Output of a DFT surrogate for materials that may not exist.

| Formula | Method | Remark | Work per unit area to separate the interface without relaxation [J/m2] |
|---|---|---|---|
| Re$_3$Y/amorphous Al$_2$O$_3$ stack, with 2 interfacial O atoms per nm² | ML-r2SCAN | a learned potential made the glass | 3.01 |